Machine-learning estimates for real and hypothetical materials (not calculations).

When Na2CdNiF6 in Fm-3m, No. 225 is calculated with ML-HSE06 hybrid DFT, the estimated minimum direct band gap is 5.20 eV.
We ran ML-r2SCAN meta-GGA on Sr2InGe in P2_1/m, No. 11 and found that its average interband contribution to Im(ε) in the 800–2500 nm range is 8.5.
When Ba3Sr3CaZrNi4 in I-43m, No. 217 is calculated with ML-r2SCAN meta-GGA, the reflectivity (450 nm) is 50.7 %.
When SrRb2O2 in I4_1/amd, No. 141 is calculated with ML-r2SCAN meta-GGA, the polaron binding energy for holes is 290 meV.
We ran ML-r2SCAN meta-GGA on Al2Rh3Bi2 in C2/m, No. 12 and found that its imaginary part of the dielectric constant at a wavelength of 633 nm is 18.1.
We ran ML-r2SCAN meta-GGA on Ba2Cu2Si3S9 in I4/m, No. 87 (at 300 K) and found that its τ_median of heat-conducting phonons is 11.6 ps.
When SrCa3Ti9Si3N2 in P3m1 is calculated with ML-r2SCAN meta-GGA, the reflectivity (650 nm) is 47.2 %.
We ran ML-r2SCAN shifted to the HSE06 gap on RbNdP4O12 in C2/c, No. 15 and found that its long-wavelength birefringence is 0.0212.
When Mg5In5Sn2 in C2/m, No. 12 is calculated with ML-r2SCAN meta-GGA, the universal anisotropy index A^U is 0.47.
We ran ML-r2SCAN meta-GGA on Hf9Ti2TeO24 in Ama2, No. 40 and found that its estimated minimum direct band gap is 3.06 eV.
When Lu3InO2 in Pmmn, No. 59 is calculated with ML-r2SCAN meta-GGA, the ε2^inter(1 eV) is 11.9.
We ran ML-r2SCAN meta-GGA on Zr6Zn8AgB3 in Pnma, No. 62 and found that its total magnetic moment per atom is 0.000 μB per atom.
We ran ML-DD-r2SCANH with spin-orbit coupling on PbYAgS3 in C2/m, No. 12 and found that its DD-r2SCANH minimum direct gap minus fundamental gap is 0.249 eV.
We ran ML-r2SCAN meta-GGA on NiCuZn in Imm2, No. 44 and found that its hyperbolic bandwidth is 0.000 eV.
When LaIn4Te3As3 in I4/mmm, No. 139 is calculated with ML-r2SCAN+rVV10, the transverse sound velocity is 1.91 km/s.
When RbVI3 in P6_3/mmc, No. 194 is calculated with ML-r2SCAN+U+rVV10 shifted to the HSE06 gap, the direct absorption edge (α = 1 μm⁻¹) is 3.84 eV.